{"formula": "Sr3NbRh4", "sg": "P4/mmm", "xc": "ML-r²SCAN", "maximum Drude plasma frequency [eV]": 3.9}